Machine-learning estimates, not calculations

[ML-predicted r²SCAN+rVV10] Pa(110) [I4/mmm] covered by W2B(101) [I4/mcm]: separation work = 4.78 J m⁻²
[ML-predicted r²SCAN+rVV10] Zr5Te4(100) [I4/m] covered by YSi(010) [Cmcm]: separation work = 0.83 J m⁻²